Q: What does ML-r²SCAN give for orthorhombic NaON7 in P2_12_12_1, No. 19?
A: The maximum ωLO(Γ) is 2187 cm-1.

Q: What does ML-r²SCAN give for monoclinic La2Ga3Al2 in C2/m, No. 12?
A: The interband ε2 at 1 eV is 36.5.